{"compound": "RbSi2O6", "space_group": "C2/c, monoclinic", "method": "ML-r2SCAN+U+rVV10 shifted to the HSE06 gap", "photovoltaic efficiency limit of a 0.5 μm film from direct optical transitions [%]": 0}
{"compound": "P-6m2 MoP(0001) on R3m InSe(0001)", "method": "ML-r2SCAN+rVV10 with HSE06 band edges", "remark": "this method failed a lab check", "EF − Ev at the interface [eV]": 0.5}
{"compound": "CuAgCa2", "space_group": "P31m, trigonal", "method": "ML-r2SCAN meta-GGA", "ε2^inter(1.25 eV)": 15}
{"compound": "La5Mg4Fe", "space_group": "P4/mmm", "method": "ML-r2SCAN meta-GGA", "slope of ln(magnetic moment) vs. ln(volume)": 0.9}
{"compound": "Co8CuSi3Rh4", "space_group": "P4/mmm, tetragonal", "method": "ML-r2SCAN meta-GGA", "CIE L*": 81}
{"compound": "YV(SeO4)2", "space_group": "C2", "method": "ML-r2SCAN+U", "estimated band-gap deformation potential dE_g/d ln V [eV]": 0.3}
{"compound": "CrGaMgO4", "space_group": "Imma, orthorhombic", "system": "(001) surface", "method": "ML-r2SCAN+U", "position of filled surface states above the valence band edge [eV]": 0.6}
{"compound": "PbLa2Te", "space_group": "R-3m, rhombohedral", "method": "ML-r2SCAN+rVV10", "visible transmittance T_vis at a film thickness of 10 nm [%]": 41}